# A fitted model's guesses for materials that may not exist

Compound  Symmetry  System  Functional  Ionization potential (IP) [eV]
Ba₃Sc₂P₄(110) surface  Pnnm, #58  -  ML-r²SCAN  3.1
SrPb(CO₃)₂(10-14) surface  R-3, #148  -  ML-r²SCAN  5.9
Rb₃VSe₄(010) surface  P2/c, #13  -  ML-r²SCAN+rVV10  4.1
Y4AlSbS9  Aea2  (311) surface  ML-r²SCAN  5.7
SrFeSbO₅(100) surface  C2/c, #15  -  ML-r²SCAN  5.5
Na10O3Br4  I4/mmm  (001) surface  ML-r²SCAN  4.2
Cs₃K₂Li₅Zn₅Te₁₀(120) surface  P1, #1  -  ML-r²SCAN+rVV10  4.4
Ra₃Sc₂Bi₄S₄O₈(111) surface  P2₁, #4  -  ML-r²SCAN  4.4